A machine-learned model estimated all of the following values to approximate the stated functional; they are not calculations or measurements. Some random noise has been added.

As for the Rh(001)/CaF2(111) (fluorite structure) stack with Al at 3.9 atoms per nm² between the layers (remark: not checked against measurements), the relaxed separation work with ML-predicted r2SCAN comes out at 0.4 J/m2.
ML-predicted r2SCAN | an extra vanadium atom between lattice sites at an interface site in the CuAl/Si(001) stack (remark: an idealized interface) | segregation energy (final minus initial energy as the dopant leaves the semiconductor interior for the best interface site) | about -1.76 eV
The pair binding energy (neutral charge states, negative if unbound) for silicon containing O on the Si sublattice and one Ni atom in an interstitial position as nearest neighbours, according to ML-predicted HSE06, is 1.72 eV.
ML-predicted r2SCAN puts the relaxed interfacial work of separation for the interface between RuAl(110) and orthorhombic perovskite-type YAlO3(100) containing Cl impurities at 9.2e14 cm⁻² (remark: not checked against measurements) at 0.1 J/m².
Result for a complex of a single Ti interstitial and Zn occupying one Al site at nearest-neighbour separation in wurtzite AlN, ML-predicted HSE06 level, pair dissociation energy (energy needed to split the neutral pair into isolated neutral defects): 5.3 eV.
ML-predicted HSE06 predicts the pairwise binding energy for Ca on the Ge sublattice and interstitial O side by side in SiGe (remark: all defects neutral) to be 2.1 eV.
For the segregation energy per atom (most stable interface position minus a position inside the semiconductor) for amorphous Al0.6Nd0.4O1.5 on Si(001) with the Ag_i defect at the interface (remark: an idealized interface; a learned potential made the glass), the ML-predicted r2SCAN value is about -0.9 eV.
In the ML-predicted HSE06 description of a pair of adjacent defects in zinc-blende ZnS comprising a single In atom replacing Zn and C at a site normally held by S, the binding energy (cost of moving the two defects far apart, all species neutral) is 3.6 eV.
